# ML estimates (not calculations)

When I41md NbAs(001) on I4/m Zr5Te4(110) is calculated with ML-r²SCAN+rVV10 (remark: this method failed a lab check), the work of separation is 2.4 J m-2.

When NiTe2(0001)/CuBS2(101) is calculated with ML-r²SCAN+rVV10 (remark: this method failed a lab check), the work of separation is 0.6 J m-2.

When RuAl2(111)/ZnWO4(110) is calculated with ML-r²SCAN+rVV10 (remark: this method failed a lab check), the work of separation is 1.7 J m-2.

We ran ML-r²SCAN+rVV10 on Sm2O2Te(103)/TiC(100), coincidence cell 2 (remark: this method failed a lab check) and found that its work of separation is 1.1 J m-2.

We ran ML-r²SCAN+rVV10 on InGaN2(110) [wurtzite (10-10)]/CuTe(001) (remark: this method failed a lab check) and found that its work of separation is 0.5 J m-2.

When K2SiF6(111)/Cu3TaSe4(110) is calculated with ML-r²SCAN+rVV10 (remark: this method failed a lab check), the work of separation is 0.3 J m-2.

When I4/mmm TiH2(101) on Immm CsO(010), fit 4 is calculated with ML-r²SCAN+rVV10 (remark: this method failed a lab check), the work of separation is 0.8 J m-2.

When B6P(01-12)/MgSe2(100) is calculated with ML-r²SCAN+rVV10 (remark: this method failed a lab check), the work of separation is 2.0 J m-2.

We ran ML-r²SCAN+rVV10 on monoclinic MoTe2(001)/PdCoO2(01-12) (remark: this method failed a lab check) and found that its work of separation is 0.7 J m-2.

We ran ML-r²SCAN+rVV10 on Pm-3m NdZn(100) on P-3m1 CaMg2As2(10-11) (remark: this method failed a lab check) and found that its work of separation is 1.2 J m-2.

We ran ML-r²SCAN+rVV10 on F-43m CuBr(110) on Fm-3m Cu(111), fit 2 (remark: this method failed a lab check) and found that its work of separation is 1.2 J m-2.

We ran ML-r²SCAN+rVV10 on AlN(10-10)/V2AlC(0001), coincidence cell 2 (remark: this method failed a lab check) and found that its work of separation is 3.4 J m-2.